Estimates, from a fitted model

For each compound: ML-estimated atomic volume [Å³ per atom]; ML-estimated Debye temperature [K]
MgPdBi, 21.8 218
EuNi4P2, 13.71 350
LiCs2RhF6, 16.35 253
KBaAsS4, 28.0 196
NaTbSn3Se8, 26.6 190
Li3CaOs2O9 (P6_3/mmc), 10.72 404
Na3EuC6O15, 12.26 365
MoP8Pd, 15.56 556
Er2Be2Si0.7Ir0.3O7 (P-42_1m), 10.74 517
HoFe4Zn3O12, 10.19 548
Se3PAu2, 23.8 143
Sr4Pd0.01Pt0.99O6, 14.72 373
Al3Pd13, 14.50 298
Si5H6O2F6, 13.85 242
K2CeCl6 (P-3m1), 29.8 174
Fe4As3 (Cm), 13.90 337
BaP2SeO8, 14.15 318
SeCl6, 27.6 151
NaCuVS4, 20.8 237
K2Mg3O4, 13.77 552
SrMo6S7.97Se0.03 (R-3), 18.94 305
N3Sr4, 22.5 284
K2HC3P3O3 (Cmcm), 17.89 243
Si4CeOs4 (P4_2/n), 15.72 334
LiSm2ReO6, 11.94 393
SnTl2O3F2, 15.58 211
CaEuB5O10, 9.82 622
VTeS, 20.7 218
V2.25P0.75O5, 11.14 534
Dy12Co5O12, 15.15 356
Hg3GeS5, 23.2 180
TlW2Se2 (I4/mmm), 22.5 160